# Estimates from a network trained on simulations for possibly hypothetical materials (not calculations)

ML-r2SCAN and r2SCAN+rVV10 gives tetragonal Cs2EuMgSb2 (P-4m2, #115) a static ε_r of 11.0.
ML-r²SCAN gives monoclinic Sr2RhGa2 (C2/m, #12) a predicted VBM–CBM gap of 0.00 eV.
an ML model of the study of a defect (r2SCAN+rVV10, against HSE06's band edges) gives S in an interstitial position (S_i) in trigonal InGeSe3 (P-31m, #162) (remark: further charges may be stable) an energy of formation of the defect with the Fermi energy at the gap centre, in the growth limit that favours it of 1.36 eV.
ML-HSE06 gives monoclinic Rb18Tl5FeSb12O36 (Cm, #8) a heat of formation of -1.41 eV/atom.